- GaN0.25Sb0.75/GaP on GaP(001): ML-HSE06+SOC (remark: this method failed a lab check) hole barrier from the first layer into the second 1.58 eV
- amorphous Ti73Al13Ta8Mo6 oxide: ML-r²SCAN with HSE06's shift (remark: a learned potential made the glass; this method failed a lab check) predicted Tauc gap 4.01 eV
- Fm-3m CdF2(110) on Fm-3m CaO(100): ML-r²SCAN+rVV10 (remark: this method failed a lab check) work of separation 1.11 J/m²
- a-Zr₁₈.₇Nb₁₁.₄Al₁.₆O₆₈.₃: ML-r2SCAN (remark: a learned potential made the glass) static dielectric constant 22.8
- a-Ta₂₂.₆Zn₄.₁In₂.₅Si₂.₂O₆₈.₇: ML-r²SCAN+rVV10 (remark: a learned potential made the glass) Young's modulus 92 GPa
- amorphous Co7Al4Se89: ML-r²SCAN with HSE06's shift (remark: a learned potential made the glass; this method failed a lab check) predicted Tauc gap 1.39 eV
- Pb₃Si₈ [R3̄m]: ML-r²SCAN+rVV10 formation energy 0.13 eV per atom
- fcc Sn, dilute Sb dopant: ML-r2SCAN heat of solution from its element 0.18 eV
- a-AlNH (atomic ratio Al:N:H = 39:20:41, mass density 2.363 g cm⁻³): ML-r²SCAN+rVV10 (remark: a learned potential made the glass) Young's modulus 191 GPa
- In₂GaAlAs₄(102) surface [I4̄]: ML-r2SCAN surface energy 0.68 J/m²
- Fe–a-HfO₂ interface, interfacial oxygen 7 nm⁻²: ML-r2SCAN (remark: a learned potential made the glass) unrelaxed work of separation 2.75 J/m²
- a-Sn₁₄.₄W₁₀.₉Zn₆.₇O₆₈.₁: ML-r2SCAN (remark: a learned potential made the glass) static dielectric constant 13.3